These calculated values have been blurred a little, so none is exact

approximate HSE06 predicts that P substituting for N paired with C substituting for N in gallium nitride (remark: the host may rearrange around C_N(+3)) has a binding energy of the complex (positive means attraction) for C$_\text{N}$ (q = +3) + P$_\text{N}$ (q = 0) ⇌ (C$_\text{N}$-P$_\text{N}$) (q = +3) of 1.49 eV.

approximate HSE06 predicts that a vacant Ga site paired with N substituting for As in gallium arsenide (remark: v_Ga can rearrange into a lower defect) has a binding energy of the complex (positive means attraction) for E$_{F}$ at midgap of 0.67 eV.

approximate HSE06 gives Ca on Al's site next to N on O's site in alpha-Al2O3 (R-3c) (remark: the host may rearrange around Ca_Al–N_O(+2)) a binding energy of the complex (positive means attraction) for Ca$_\text{Al}$ (q = 0) + N$_\text{O}$ (q = +2) ⇌ (Ca$_\text{Al}$-N$_\text{O}$) (q = +2) of 3.06 eV.

approximate HSE06 gives C on O's site next to C on O's site in monoclinic HfO2 (P21/c) (remark: C_O–C_O(+6) may not be converged; C_O–C_O(+4) has rearranged away from the named sites; a level of C_O–C_O may be missing) a (6+/4+) level relative to the valence band maximum of 1.99 eV.

approximate HSE06 predicts that Nb substituting for Sn paired with In substituting for Sn in cassiterite (tin dioxide) has a binding energy of the complex (positive means attraction) for In$_\text{Sn}$ (q = 0) + Nb$_\text{Sn}$ (q = +1) ⇌ (In$_\text{Sn}$-Nb$_\text{Sn}$) (q = +1) of 0.39 eV.

approximate HSE06 predicts that Li substituting for Ga paired with Cl substituting for O in beta-gallium oxide has a (0/-) level relative to the valence band maximum of 1.73 eV.

approximate r²SCAN predicts that Ag hopping between interstitial positions in α-quartz germanium dioxide (1+ charge state) has a migration energy along [0 0 1] of 0.29 eV.

approximate HSE06 gives Sc substituting for Hf paired with Al substituting for Hf in HZO (Pc, monoclinic) (ordered alloy structure) a binding energy of the complex (positive means attraction) for E$_{F}$ at the CBM of -0.05 eV.